# Output of a DFT surrogate for possibly hypothetical materials

| crystal | symmetry | case | functional | remark | result |
|---|---|---|---|---|---|
| BaCdGe | P63/mmc | (10-12) surface | an ML model of the study of adsorption in HSE06+D4 (starting from r²SCAN's structures) | - | energy of adsorption of CO from the D4-corrected HSE06 hybrid functional -0.8 eV |
| Sr2CeReO6 (strontium cerium rhenium oxide) | Fm-3m | - | ML-DFT (r2SCAN) | - | bulk modulus 155 GPa |
| GeS monolayer/Re(10-10) interface | - | - | ML-r²SCAN+rVV10 | - | unrelaxed work of adhesion 3.6 J m-2 |
| Zn-Al-Sn compound ZnAlSn | F-43m | - | ML-hybrid DFT (HSE06) | - | predicted energy band gap 0.0 eV |
| monolayer WSSe (S side down) on Rh(111) | - | - | ML-r²SCAN+rVV10 with HSE06 band edges | this method failed a lab check | barrier height ΦBn 0.8 eV |
| Au2Rh8SnGa4Y(211) surface | P-4m2 | - | ML-DFT (r2SCAN) | - | surface energy 1.6 J m-2 |
| amorphous Ag16Se26Zr58 | - | - | ML-r²SCAN+rVV10 | a learned potential made the glass | ΔEf -0.6 eV atom⁻¹ |
| GeCdAlTe3(010) surface | Cm | from the bulk band edges | ML-hybrid DFT (HSE06) | - | VBM depth below vacuum 5.0 eV |
| film of Sb2Se3(100) [Pnma] on Li2S(110) [Fm-3m] | - | - | ML-r²SCAN+rVV10 | this method failed a lab check | interfacial work of separation 0.3 J m-2 |
| Pb(001)–LiTaO3(11−20) (lithium niobate type) interface | - | - | ML-r²SCAN+rVV10 with HSE06 band edges | - | barrier height ΦBn 0.9 eV |
| La2CrO5 | Pnma | (210) surface | ML-DFT (r2SCAN) | - | VBM depth below vacuum 4.5 eV |
| BaW3O10 (barium tungsten oxide) | P21/c | (100) slab | ML-DFT (r2SCAN) | - | VBM depth below vacuum 7.6 eV |
| V-Mn compound VMn5 | Cmmm | - | ML-DFT (r2SCAN) | - | bulk modulus 78 GPa |
| ordered Zr0.875Hf0.125N | Fm-3m | - | ML-DFT (r2SCAN) | - | formation energy -1.9 eV atom⁻¹ |
| AlF3(01-12) [R-3c] with a Si(110) [Fd-3m] overlayer | - | - | ML-r²SCAN+rVV10 with HSE06 band edges | - | hole barrier from Si into AlF3 6.9 eV |
| film of Nb2AlC(10-10) [P63/mmc] on AlP(110) [F-43m] | - | - | ML-r²SCAN+rVV10 | this method failed a lab check | interfacial work of separation 1.3 J m-2 |